Crystal, Symmetry, Method, Imaginary part of the dielectric constant due to interband transitions at 1 eV
Y2Cu4SnAs3, P-4m2, ML-r2SCAN meta-GGA, 22
Zn4NiIr, Immm, ML-r2SCAN meta-GGA, 29